Machine-learning estimates, not calculations

[surrogate r2SCAN+rVV10] K(110) bonded to corundum-structured Al2O3(0001) (remark: this method failed a lab check: a work of adhesion's change between two substrates): work of separation = 0.81 J/m²
[surrogate r2SCAN+rVV10] Na(110) (Im-3m)/NbRuSb(110) (F-43m) stack (remark: this method failed a lab check: work of separation): work of separation = 1.37 J/m²
[surrogate r2SCAN+rVV10] PdGe(101) (Pnma)/Na2Se(111) (Fm-3m) stack (remark: this method failed a lab check: work of separation): work of separation = 0.52 J/m²
[surrogate r2SCAN+rVV10] Zr(10-11) (P6_3/mmc)/MgB4(101) (Pnma) stack (remark: this method failed a lab check: work of separation): work of separation = 3.11 J/m²
[surrogate r2SCAN+rVV10] Ni3P(100) (I-4)/TiPtSn(100) (F-43m) stack (remark: this method failed a lab check: work of separation): work of separation = 3.14 J/m²
[surrogate r2SCAN+rVV10] P4/mmm NbIr(100) on I41/amd HfSiO4(101) (remark: this method failed a lab check: work of separation): work of separation = 2.1 J/m²
[surrogate r2SCAN+rVV10] TbAs(100) (Fm-3m)/RbTmS2(0001) (R-3m) stack (remark: this method failed a lab check: work of separation): work of separation = 0.25 J/m²
[surrogate r2SCAN+rVV10] TiGe2(010) (Fddd)/CsAu(100) (Pm-3m) stack (remark: this method failed a lab check: work of separation): work of separation = 1.23 J/m²
[surrogate r2SCAN+rVV10] Zr(0001) bonded to polar orthorhombic hafnia-structured ZrO2(100) (remark: this method failed a lab check: a work of adhesion's change between two substrates): work of separation = 2.66 J/m²
[surrogate r2SCAN+rVV10] LaRhO3(110) (Pnma)/MgAl2O4(111) (Fd-3m) stack: work of separation = 3.84 J/m²
[surrogate r2SCAN+rVV10] Te(10-10) (P3_121)/Sr2NI(10-14) (R-3m) stack: work of separation = 0.59 J/m²
[surrogate r2SCAN+rVV10] Au(110) (Fm-3m)/ScSe(100) (Fm-3m) stack: work of separation = 1.81 J/m²
[surrogate r2SCAN+rVV10] NiS(02-21) (R3m)/Os(10-11) (P6_3/mmc) stack: work of separation = 3.38 J/m²
[surrogate r2SCAN+rVV10] Ta2C(01-11) (P-3m1)/W(110) (Im-3m) stack: work of separation = 4.81 J/m²
[surrogate r2SCAN+rVV10] NbAu2(10-10) (P6/mmm)/NiSi2(110) (Fm-3m) stack: work of separation = 3.52 J/m²
[surrogate r2SCAN+rVV10] NbGa3(101) (I4/mmm)/CoPt(101) (P4/mmm) stack: work of separation = 3.59 J/m²
[surrogate r2SCAN+rVV10] BaWO4(001) (I4_1/a)/GaP(100) (F-43m) stack: work of separation = 0.8 J/m²
[surrogate r2SCAN+rVV10] TiH2(101) (I4/mmm)/NbRh3(100) (Pm-3m) stack: work of separation = 3.92 J/m²
[surrogate r2SCAN+rVV10] CoSn2(100) (I4/mcm)/Ni3C(01-12) (R-3c) stack: work of separation = 3.08 J/m²
[surrogate r2SCAN+rVV10] P6/mmm ScB2(11-20) on Pc Ag2ZnSiO4(010) (remark: this method failed a lab check: work of separation): work of separation = 2.78 J/m²
[surrogate r2SCAN+rVV10] P-3m1 SiTe2(10-10) on Fm-3m Pd(111): work of separation = 2.47 J/m²
[surrogate r2SCAN+rVV10] Pnma PdGe(101) on I4/mmm RbAgO(110) (remark: this method failed a lab check: work of separation): work of separation = 0.57 J/m²
[surrogate r2SCAN+rVV10] CoPt(001) (P4/mmm)/ZrB12(100) (Fm-3m) stack: work of separation = 5.12 J/m²
[surrogate r2SCAN+rVV10] Ca3WO6(010) (P2_1/c)/KF(100) (Fm-3m) stack: work of separation = 0.58 J/m²